Machine-learning estimates, not calculations

Compound  Space group  Case  Method  Result
zinc-blende GaAs  F-43m  Cd on Ga's site next to S on As's site  estimated HSE06  association energy (positive = bound) for Cd_Ga (q = -1) + S_As (q = +1) ⇌ (Cd_Ga–S_As) (q = 0) 0.65 eV
beta-gallia  -  molybdenum–vacancy defect pair (Mo_Ga–V_Ga)  ML-estimated HSE06  association energy (positive = bound) for Mo_Ga (q = +1) + V_Ga (q = -3) ⇌ (Mo_Ga–V_Ga) (q = -2) 1.54 eV
rhombohedral lithium tantalate  R3c  indium interstitial migration, q = +1  ML-estimated r2SCAN  migration barrier 1.18 eV
h-boron nitride  -  manganese–oxygen defect pair (Mn_B–O_N)  surrogate HSE06  association energy (positive = bound) for neutral defects 4.5 eV